Estimates from a network trained on simulations (not first-principles results).

[ML-r2SCAN] Au3Cu on ZnO(10-10): interface energy = 1.08 J/m²
[ML-r²SCAN with HSE06 band edges] AgSbTeO6 (Imma), Sb antisite on the Te site, growth conditions giving the lowest defect formation energy (remark: further charges may be stable): formation energy with Fermi level in mid gap = 0.91 eV